# Neural-network predictions for possibly hypothetical materials

Task: estimate the ML-r2SCAN+rVV10 result for a-Ge–Hf–O–N (23.4 at.% Ge, 11.5 at.% Hf, 56 at.% O and 9.1 at.% N) (remark: a learned potential made the glass).
Answer: ΔEf -2.14 eV/atom

Task: estimate the ML-PBEsol result for GaMg3N(310) surface (Pm-3m, cubic).
Answer: WF 3.56 eV

Task: estimate the ML-r2SCAN with hybrid band edges result for a film of amorphous Y0.7La0.3O0.91N0.39 on InGaSb2 (remark: a learned potential made the glass; this method failed a lab check).
Answer: CBO (Y0.7La0.3O0.91N0.39 relative to InGaSb2) 1.96 eV

Q: What does ML-r2SCAN+rVV10 give for a-GeTeSe (atomic ratio Ge:Te:Se = 42:27:31) (remark: a learned potential made the glass)?
A: The ΔEf is -0.05 eV/atom.

Q: What does ML-RPBE give for Ir2YO6(0001) surface (P-31m, trigonal)?
A: The *CO adsorption energy ΔE from RPBE is -0.81 eV.

Q: What does ML-r2SCAN+rVV10 give for Zn2Pd3P2(01-15) surface (R-3m, rhombohedral)?
A: The surface energy σ is 0.98 J m⁻².

Task: estimate the ML-r2SCAN with HSE06's shift result for a-Ca–Si–Ti–O (14.9 at.% Ca, 13.4 at.% Si, 10 at.% Ti and 61.7 at.% O) (remark: a learned potential made the glass; this method failed a lab check).
Answer: predicted optical band gap (Tauc) 4.62 eV

Task: estimate the ML-r2SCAN with HSE06's shift result for amorphous As54S6Te40 (remark: a learned potential made the glass; this method failed a lab check).
Answer: predicted optical band gap (Tauc) 0.73 eV

Q: What does ML-r2SCAN+rVV10 give for fcc rhodium (111) covered by tetragonal Ta4N5 (001) (remark: this method failed a lab check)?
A: The work of separation per unit area is 3.41 J m⁻².

Task: estimate the ML-r2SCAN+rVV10 result for the 1L-GeS/indium (001) interface.
Answer: unrelaxed work of separation W_sep 0.46 J m⁻²

Q: What does ML-HSE06 give for Mg on In's site in BaIn2Se4 (Fddd) (remark: further charges may be stable)?
A: The (-1/0) defect level above the top of the valence band is 0.42 eV.

Task: estimate the ML-r2SCAN+rVV10 result for SnHfS3(001) surface (Pnma, orthorhombic).
Answer: ionisation energy 5.69 eV

Task: estimate the ML-HSE06 result for Ba4Na13Nb2PO18 (Pc).
Answer: predicted band-gap energy 4.30 eV

Task: estimate the ML-r2SCAN result for the LuTi/amorphous hafnium oxide interface (remark: a learned potential made the glass).
Answer: unrelaxed work of separation 4.09 J m⁻²

Task: estimate the ML-r2SCAN result for MnBaSb2(10-12) surface (P3, trigonal).
Answer: surface energy σ 0.48 J m⁻²

Q: What does ML-r2SCAN+rVV10 give for ZnMnAl4Se8 (P-4) (at 300 K)?
A: The kL (no isotope scattering) is 7.3 W/mK.

Q: What does ML-r2SCAN+rVV10 give for the 1L-ZrSe2/tantalum nitride (100) interface?
A: The unrelaxed work of separation W_sep is 1.69 J m⁻².

Task: estimate the ML-r2SCAN+U and HSE06 result for Ba2MnSeO6 (Fm-3m).
Answer: clamped-ion dielectric permittivity ε(∞) 4.36

Task: estimate the ML-HSE06 + spin-orbit coupling result for the InAs0.9375P0.0625/In0.0625Al0.625Ga0.3125Sb heterojunction, (001) orientation, at the in-plane lattice constant of InP (remark: this method failed a lab check).
Answer: conduction band discontinuity ΔEc (positive if higher in In0.0625Al0.625Ga0.3125Sb) 1.03 eV

Q: What does ML-r2SCAN give for ordered Ta0.75Nb0.25Zn2(20-21) surface (P3m1, trigonal)?
A: The surface energy σ is 2.15 J m⁻².

Q: What does ML-HSEsol give for Rb10In2H20Pt3 (P42/mnm, tetragonal)?
A: The predicted band-gap energy is 2.97 eV.

Task: estimate the ML-r2SCAN result for Tl solute in Al at 750 K.
Answer: grain boundary segregation free energy -0.74 eV

Task: estimate the ML-r2SCAN result for MnAlWTi (Fmm2, orthorhombic).
Answer: bulk elastic modulus 160 GPa

Q: What does ML-r2SCAN give for the (110) surface of Cd2BeTe3 (Cmc21) (from the bulk band edges)?
A: The ionisation energy is 5.45 eV.

Task: estimate the ML-r2SCANh result for Sn11ZnSrBa3S16 (Pm, monoclinic).
Answer: heat of formation -1.01 eV/atom

Task: estimate the ML-r2SCAN+rVV10 with HSE06 band edges result for monoclinic Zn3Mo2O9 (001) grown on trigonal silica (01-11).
Answer: valence band discontinuity ΔEv (positive if higher in Zn3Mo2O9) 1.23 eV

Task: estimate the ML-HSE06 + spin-orbit coupling result for In0.375Al0.625As0.6875P0.3125/In0.625Al0.375P on GaAs(001) (remark: this method failed a lab check).
Answer: valence band discontinuity ΔEv (positive if higher in In0.375Al0.625As0.6875P0.3125) 0.27 eV

Q: What does ML-HSE06 + spin-orbit coupling give for the Si0.21875Ge0.78125/Zn0.875Mg0.125Se heterojunction, (110) orientation, at the in-plane lattice constant of Ge (remark: this method failed a lab check)?
A: The valence band discontinuity ΔEv (positive if higher in Si0.21875Ge0.78125) is 1.54 eV.

Task: estimate the ML-HSE06 + spin-orbit coupling result for the Si0.15625Ge0.84375/Al0.8125Ga0.1875As0.8125P0.1875 heterojunction, (001) orientation, at the in-plane lattice constant of GaAs (remark: this method failed a lab check).
Answer: conduction band discontinuity ΔEc (positive if higher in Al0.8125Ga0.1875As0.8125P0.1875) -0.03 eV

Q: What does ML-r2SCAN give for Ge4TaCo5 (P4/mmm, tetragonal)?
A: The plasma frequency is 4.09 eV.

Q: What does ML-r2SCAN+rVV10 with HSE06 band edges give for triclinic calcium pyrovanadate (001) grown on tetragonal lanthanum copper oxyselenide (102)?
A: The valence band discontinuity ΔEv (positive if higher in Ca2V2O7) is -3.43 eV.

Task: estimate the ML-r2SCAN result for Rh2Pt6Ni2ZnTi (I-4, tetragonal).
Answer: predicted band-gap energy 0.00 eV